Within ML-r2SCAN meta-GGA, the (10-10) facet of LaSb$_{2}$ (P6/mmm, hexagonal) is found to have an electron work function of 3.92 eV.